Rough figures, taken from calculations and perturbed at random.

Evaluating the conduction-band offset (PtSeS minus Mo₀.₇₅W₀.₂₅S₂) for a PtSeS/W₀.₂₅Mo₀.₇₅S₂ van der Waals heterostructure with approximate r²SCAN+rVV10 with HSE06 band edges gives -0.68 eV.
Approximate r²SCAN+rVV10 with HSE06 band edges | BiOCl on Bi2Te2Se | conduction-band offset (BiOCl minus Bi₂Te₂Se) | about -0.1 eV
Modelling a TiNBr/W₀.₇₅Mo₀.₂₅Te₂ van der Waals heterostructure (remark: unreliable, as it has next to no gap) with approximate r²SCAN+rVV10 with HSE06 band edges, one finds that the conduction-band offset (TiNBr minus Mo₀.₂₅W₀.₇₅Te₂) is about -0.96 eV.
The approximate r²SCAN+rVV10 with HSE06 band edges number for the conduction-band offset (WSe₂ minus CdI₂) of a WSe₂/CdI₂ van der Waals heterostructure is about -0.10 eV.
System: a WSi₂N₄/HfNCl van der Waals heterostructure; functional: approximate r²SCAN+rVV10 with HSE06 band edges; conduction-band offset (WSi₂N₄ minus HfNCl): about 1.24 eV.
Here the conduction-band offset (HfSeS minus ZrS₂) for HfSeS on ZrS2 is given by approximate r²SCAN+rVV10 with HSE06 band edges as about 0.31 eV.
The predicted conduction-band offset (WTeSe minus WTe₂) for a WTeSe/WTe₂ van der Waals heterostructure, using approximate r²SCAN+rVV10 with HSE06 band edges, is -0.16 eV.
Result for a SnS/SnS₂ van der Waals heterostructure (remark: unreliable, as it has next to no gap), approximate r²SCAN+rVV10 with HSE06 band edges level, conduction-band offset (SnS minus SnS₂): 1.4 eV.
For a system consisting of a PdS₂/ZrSeS van der Waals heterostructure, the approximate r²SCAN+rVV10 with HSE06 band edges conduction-band offset (PdS₂ minus ZrSeS) is about 0.62 eV.
The table lists the approximate r²SCAN+rVV10 with HSE06 band edges conduction-band offset (Mg(OH)₂ minus CdBr₂) for Mg(OH)2 on CdBr2 as about 2.5 eV.
Going by approximate r²SCAN+rVV10 with HSE06 band edges, the conduction-band offset (InSe minus ZrSe₂) for an InSe/ZrSe₂ van der Waals heterostructure should be about 1.02 eV.
Turning to a PtSTe/PtTe₂ van der Waals heterostructure, the approximate r²SCAN+rVV10 with HSE06 band edges conduction-band offset (PtSTe minus PtTe₂) amounts to 0.2 eV.
[approximate r²SCAN+rVV10 with HSE06 band edges] The conduction-band offset (MoSSe minus WS₂) for a MoSSe/WS₂ van der Waals heterostructure is about 0.1 eV.
Approximate r²SCAN+rVV10 with HSE06 band edges puts the conduction-band offset (PbI₂ minus Sb₂Te₂Se) for a PbI₂/Sb₂Te₂Se van der Waals heterostructure at about 0.60 eV.
